Surrogate-model predictions

estimated r²SCAN+rVV10 gives a MgAg(110)/ZnF2(110) stack (remark: this method failed a lab check: work of separation) a work of separation of 1.13 J m-2.
estimated r²SCAN+rVV10 gives a Ti3Al(10-10)/Pd(111) stack a work of separation of 5.36 J m-2.
estimated r²SCAN+rVV10 gives P6/mmm TiB2(0001) on Pna21 ZnSiN2(100) (remark: this method failed a lab check: work of separation) a work of separation of 4.29 J m-2.
estimated r²SCAN+rVV10 gives a CuS(0001)/Bi2O2Se(112) stack (remark: this method failed a lab check: work of separation) a work of separation of 0.81 J m-2.
estimated r²SCAN+rVV10 predicts that P63/mmc NiSb(0001) on F-43m ZnSe(111)B (remark: this method failed a lab check: work of separation) has a work of separation of 2.23 J m-2.
estimated r²SCAN+rVV10 gives I4/mcm Nb5Ge3(101) on Im-3m Na(110) a work of separation of 1.3 J m-2.
estimated r²SCAN+rVV10 predicts that a Pd2B(010)/Rh(110) stack has a work of separation of 4.24 J m-2.
estimated r²SCAN+rVV10 gives an YAg(110)/PdGa(100) stack a work of separation of 2.6 J m-2.
estimated r²SCAN+rVV10 predicts that an YbIn(111)/As(0001) stack has a work of separation of 1.08 J m-2.
estimated r²SCAN+rVV10 gives a ZrAl3(101)/InGaP2(100) [zincblende (110)] stack (remark: this method failed a lab check: work of separation) a work of separation of 1.84 J m-2.
estimated r²SCAN+rVV10 gives a Ni(110)/ZnSiN2(010) stack (remark: this method failed a lab check: work of separation) a work of separation of 2.51 J m-2.
estimated r²SCAN+rVV10 predicts that a ZrN(100)/PdTe(10-10) stack has a work of separation of 1.35 J m-2.
estimated r²SCAN+rVV10 predicts that I4/mmm Pa(110) on P-6m2 TaN(10-10) has a work of separation of 4.07 J m-2.
estimated r²SCAN+rVV10 predicts that Fm-3m CaF2(111) on Pna21 MgGeN2(100) has a work of separation of 0.93 J m-2.
estimated r²SCAN+rVV10 predicts that a Fe(111)/bcc W(110) stack has a work of separation of 4.74 J m-2.
estimated r²SCAN+rVV10 predicts that a film of Ta(110) on layered boron nitride-type BN(0001) (remark: this method failed its lab check) has a work of separation of 0.43 J m-2.
estimated r²SCAN+rVV10 predicts that a Tb(0001)/SiC(100) [F-43m] stack (remark: this method failed a lab check: work of separation) has a work of separation of 5.08 J m-2.
estimated r²SCAN+rVV10 predicts that I4/mmm Ba4As2O(110) on P63mc CdSe(10-10) has a work of separation of 0.73 J m-2.
estimated r²SCAN+rVV10 predicts that Fd-3m LaPt2(110) on C2/m Hf2Te(001) has a work of separation of 1.92 J m-2.
estimated r²SCAN+rVV10 predicts that P21/m Bi2In4S9(100) on I4/mmm Dy2O2Te(103) has a work of separation of 0.61 J m-2.
estimated r²SCAN+rVV10 gives a hexagonal La(0001)/TaB2(0001) stack a work of separation of 3.87 J m-2.
estimated r²SCAN+rVV10 predicts that a Nb4O5(201)/Zr(0001) stack has a work of separation of 3.38 J m-2.
estimated r²SCAN+rVV10 predicts that a ZrSi(001)/CaTi2O4(001) stack has a work of separation of 1.66 J m-2.
estimated r²SCAN+rVV10 gives a FeRh(110)/TaSe3(001) stack a work of separation of 1.87 J m-2.